In3 Ni2 O6 Se6 Sm3 [P-1, No. 2] by ML-r²SCAN+U => plasma frequency 1.23 eV
Ba2 Pt1 Rh1 Si6 [Immm, No. 71] by ML-r2SCAN => plasma frequency 3.25 eV
Ca3Mg3Si [P21/m] by ML-r2SCAN => plasma frequency 2.76 eV
KNiSb2 [Pnma] by ML-r²SCAN+rVV10 => plasma frequency 2.61 eV
Ca3 Ir1 Si3 [Pnma, No. 62] by ML-r2SCAN => plasma frequency 2.33 eV
Ca1 Ga2 Ni2 [P4/nmm, No. 129] by ML-r2SCAN => plasma frequency 4.69 eV
Ba3 In3 Sn1 [C2/m, No. 12] by ML-r2SCAN => plasma frequency 1.93 eV
Fe1 Ga4 Hg2 Pt5 Sc1 [I4/mmm, No. 139] by ML-r2SCAN => plasma frequency 4.31 eV
Mg4Pb2Au7 [R-3] by ML-r²SCAN, from the Fermi surface => mean plasma frequency 4.67 eV
Fe6 Ga1 Zn1 [P-6m2, No. 187] by ML-r2SCAN => plasma frequency 4.53 eV
Ga2 Sn9 Ta1 [P4/mmm, No. 123] by ML-r2SCAN => plasma frequency 5.45 eV
In1 Ru3 Y2 [R-3m, No. 166] by ML-r2SCAN => plasma frequency 3.66 eV